# ML estimates (not first-principles results)

[ML-DFT (r2SCAN)] Ba3Ca3P2N2 in Ia-3, at 300 K: isotopically pure lattice thermal conductivity = 1.51 W/(m K)
[ML-DFT (r2SCAN)] triclinic Y2CuS2O14Te2 in No. 2, at 300 K: isotopically pure lattice thermal conductivity = 2.26 W/(m K)
[ML-DFT (r2SCAN)] tetragonal BeAg2SiS4 in No. 82, at 300 K: isotopically pure lattice thermal conductivity = 1.23 W/(m K)
[ML-DFT (r2SCAN)] tetragonal Ca6SiO8 in No. 111, temperature: 300: mean lattice thermal conductivity with one isotope of each element at 300 K by the Boltzmann equation in r2SCAN = 6.2 W/(m K)
[ML-r2SCAN+rVV10] monoclinic SrSb2O4 in No. 12, at 300 K: isotopically pure lattice thermal conductivity = 3.8 W/(m K)
[ML-DFT (r2SCAN)] monoclinic Cs4GeO4 in No. 11, at 300 K: isotopically pure lattice thermal conductivity = 0.55 W/(m K)
[ML-DFT (r2SCAN)] monoclinic BaCaTe2O6 in No. 15, at 300 K: isotopically pure lattice thermal conductivity = 1.06 W/(m K)
[ML-DFT (r2SCAN)] orthorhombic MgSr4Si2N6 in No. 70, at 300 K: isotopically pure lattice thermal conductivity = 3.6 W/(m K)
[ML-DFT (r2SCAN)] trigonal Ge5OSe4 in No. 147: mean lattice thermal conductivity with one isotope of each element at 300 K by the Boltzmann equation in r2SCAN = 2.45 W/(m K)
[ML-r2SCAN+rVV10] HgZnS2 in P-4m2: mean lattice thermal conductivity with one isotope of each element at 300 K by the Boltzmann equation in r2SCAN = 1.95 W/(m K)
[ML-DFT (r2SCAN)] monoclinic AlHgCsTe3 in No. 15, temperature: 300: mean lattice thermal conductivity with one isotope of each element at 300 K by the Boltzmann equation in r2SCAN = 0.310 W/(m K)
[ML-DFT (r2SCAN)] Na4Ca3Cd4InP7 in P-1, temperature: 300: mean lattice thermal conductivity with one isotope of each element at 300 K by the Boltzmann equation in r2SCAN = 1.14 W/(m K)
[ML-DFT (r2SCAN)] monoclinic Y2Cu2Te3S in No. 5: mean lattice thermal conductivity with one isotope of each element at 300 K by the Boltzmann equation in r2SCAN = 1.55 W/(m K)
[ML-DFT (r2SCAN)] monoclinic BeSi2Sb2 in No. 5, at 300 K: isotopically pure lattice thermal conductivity = 41 W/(m K)
[ML-r2SCAN+rVV10] monoclinic SnPdS3 in No. 12, at 300 K: isotopically pure lattice thermal conductivity = 11.4 W/(m K)
[ML-DFT (r2SCAN)] orthorhombic TaCu3Se2S2 in No. 35, at 300 K: isotopically pure lattice thermal conductivity = 5.0 W/(m K)